Machine-learning estimates, not calculations

Calculations on the -2 state of Ba_Cd–V_Cd pair in CdTe (space group F-43m) (zinc-blende) with ML-predicted HSE06 yield a migration barrier of 1.59 eV.

Calculations on a complex of an In atom occupying a Ga site and substitutional Li on the Ga sublattice in monoclinic Ga2O3 with estimated HSE06 (remark: shallow levels aren't counted) yield a position of the 0/-1 level above the VBM of 1.36 eV.

Calculations on an extra Fe atom between lattice sites and Mn at a site normally held by Hf side by side in m-HfO2 with estimated HSE06 (remark: shallow levels aren't counted) yield a thermodynamic +4/+3 level above the valence band of 0.36 eV.

With ML-estimated HSE06, we obtain for a complex of C substituting for In and Li substituting for In at nearest-neighbour separation in bixbyite In2O3 a fixed-charge binding energy for C_In(+1) + Li_In(-2) → C_In–Li_In(-1) of 1.36 eV.

Calculations on a vacant N site next to an empty N lattice site in wurtzite AlN (space group P63mc) with ML-predicted HSE06 yield a fixed-charge binding energy for v_N(+2) + v_N(+3) → v_N–v_N(+5) of -1.88 eV.

With ML-predicted HSE06, we obtain for Sr in place of one Al atom beside substitutional Mn on the Al sublattice in alpha-Al2O3 (space group R-3c) an association energy for Mn_Al(-1) + Sr_Al(-1) → Mn_Al–Sr_Al(-2) of -0.37 eV.

Calculations on the Hf monovacancy paired with a single Fe atom replacing Hf at nearest-neighbour distance in HfZrO4 (space group Pc) (an ordered alloy) with surrogate HSE06 yield a binding energy (positive if they attract) (Fe_Hf(-1) + v_Hf(-2) → Fe_Hf–v_Hf(-3)) of 0.09 eV.

Calculations on the first-neighbour pair formed by the N_O substitutional defect and K on the Zn sublattice in InGaZnO4 (space group P2/m) (an ordered alloy) with ML-estimated HSE06 (remark: shallow levels aren't counted) yield a thermodynamic +4/+3 level above the valence band of 0.9 eV.